crystal	space group	system	functional	remark	result
Co(0001) on MoSi2(001) (molybdenum disilicide structure)	-	-	ML-r2SCAN+rVV10	this method failed a lab check	interfacial cleavage energy 4.12 J/m²
Ni3ZnAs2O9	P-3m1	(01-12)-oriented surface	ML-DFT-r2SCAN	-	valence band maximum below the vacuum level 6.25 eV
TaRu/ZnTe(110) interface	-	-	ML-DFT-r2SCAN	-	energy per unit interface area 0.77 J/m²
La2BeFe3Co3Si7	Ibam	-	ML-DFT-HSE06	-	estimated band gap 0.00 eV
Co(BF4)F	C2/c	(510)-oriented surface, from the bulk band edges	ML-r2SCAN+U	-	valence band maximum below the vacuum level 8.03 eV
Sr3Zr10Ge3	Fdd2	neutral zirconium vacancy, in the zirconium-rich limit	ML-DFT-r2SCAN	-	formation energy 1.35 eV
amorphous Hf59Y32Ta9 oxide	-	-	ML-r2SCAN+rVV10	a learned potential made the glass	per-atom formation energy -3.73 eV/atom
Y8C4N3	C2/m	-	ML-r2SCAN+rVV10	-	shear modulus 81 GPa
a-Hf0.46La0.44Ti0.1O1.78	-	-	ML-DFT-r2SCAN	a learned potential made the glass	static relative permittivity ε_r 22.2
interface of In0.5Ga0.5As with GaP0.625Sb0.375 on InP(001)	-	-	ML-HSE06 with spin–orbit coupling	this method failed a lab check	hole barrier from In0.5Ga0.5As into GaP0.625Sb0.375 -0.29 eV
Ba5Sm8Co4O21	I4/m	-	ML-r2SCAN+U	without LO-TO splitting	highest phonon wavenumber at q = 0 (without LO–TO splitting) 627 cm⁻¹
TaAu4P	P42/mmc	(101)-oriented surface	ML-DFT-r2SCAN	-	work function φ 4.95 eV